Surrogate-model predictions

When P-31c Ti3O(0001) on P63/mmc Ta2GaC(0001) is calculated with ML-predicted r2SCAN+rVV10, the work of separation is 5.21 J m-2.
We ran ML-predicted r2SCAN+rVV10 on Ti₂C (100)/PbZrO₃ (001) (remark: this method failed a lab check: work of separation) and found that its work of separation is 2.87 J m-2.
When FeSn (101̄0)/Cu₃Au (110) is calculated with ML-predicted r2SCAN+rVV10, the work of separation is 2.45 J m-2.
When NbAs (103)/NbP (001) is calculated with ML-predicted r2SCAN+rVV10, the work of separation is 3.61 J m-2.
We ran ML-predicted r2SCAN+rVV10 on TaMoN (001)/WSi₂ (001) and found that its work of separation is 3.55 J m-2.
We ran ML-predicted r2SCAN+rVV10 on LiH (100)/TlCl (110) and found that its work of separation is 0.34 J m-2.
We ran ML-predicted r2SCAN+rVV10 on Bi (011̄2)/IrSb₃ (110) (remark: this method failed a lab check: work of separation) and found that its work of separation is 1.12 J m-2.
When TiB₂ (101̄1)/TiS₃ (001) is calculated with ML-predicted r2SCAN+rVV10 (remark: this method failed a lab check: work of separation), the work of separation is 1.74 J m-2.
When Fddd SrN6(011) on R-3m NaHF2(01-12) is calculated with ML-predicted r2SCAN+rVV10, the work of separation is 0.43 J m-2.
When PdGa (100)/Pd₃Sn (100) is calculated with ML-predicted r2SCAN+rVV10, the work of separation is 3.2 J m-2.
When Ni₃Se₂ (011̄2)/Ni₂Si (101) is calculated with ML-predicted r2SCAN+rVV10, the work of separation is 1.92 J m-2.
We ran ML-predicted r2SCAN+rVV10 on PtSn (101̄0)/BaMoO₄ (001) (remark: this method failed a lab check: work of separation) and found that its work of separation is 0.48 J m-2.